Machine-learning estimates, not calculations

SiC (P63mc), Ca migration by the interstitial mechanism, 4H, charge +2 / estimated r2SCAN / migration barrier 2.44 eV
zincite (ZnO), Si on Zn's site next to interstitial Fe / estimated HSE06 / binding energy associated with Si_Zn(+2) + Fe_i(+1) → Si_Zn–Fe_i(+3) -1.07 eV
HfO2 (Pca21), Re migration by the interstitial mechanism, polar orthorhombic, charge +2 / ML-predicted HSE06 / migration barrier 3.03 eV
theta-Al2O3, N on O's site next to Nb on Al's site / surrogate HSE06 / neutral binding energy 3 eV